Estimated by a model fitted to DFT

Q: What does estimated r2SCAN+rVV10 give for Zr(10-10) (P6₃/mmc)/Mo₂GaC(10-12) (P6₃/mmc)?
A: The work of separation (WoS) is 4.56 J/m^2.

Task: estimate the estimated r2SCAN+rVV10 result for HoTl(100) (Pm-3m)/TiO₂(100) (P4₂/mnm) (remark: this method failed a lab check: work of separation).
Answer: work of separation (WoS) 2.64 J/m^2